To the reader: each result here is what a machine-learned model estimates the named functional would give, not a calculation or measurement. Some random noise has been added.

Checked the estimated HSE06 binding energy for substitutional Ni on the Si site immediately neighbouring Se substituting for Si in silicon (remark: all defects neutral) and got about 2.2 eV.
With estimated HSE06, the pairwise binding energy for a complex of substitutional Ag on the Hf site and a single Zr interstitial at nearest-neighbour separation in HfO2 (Pca21) (remark: all defects neutral) is 8.77 eV.
When W(110) bonded to NaF(001) (rock salt structure) with 6.0 C atoms per square nanometre in between (remark: not checked against measurements) is treated with estimated r2SCAN, the relaxed work of adhesion is 0.1 J/m².
Estimated HSE06 | the complex formed when an interstitial Cu atom joins a complex of one vacancy and one Ge on adjoining lattice sites in Si (Fd-3m) | trapping energy (energy released when the neutral cluster binds one more neutral interstitial) | 4.15 eV
Using estimated HSE06, we find that the neutral-pair binding energy (positive when the pair is more stable than its separate neutral parts) for Se on a host lattice site directly beside a substitutional Te atom in Si (Fd-3m) is 1.5 eV.
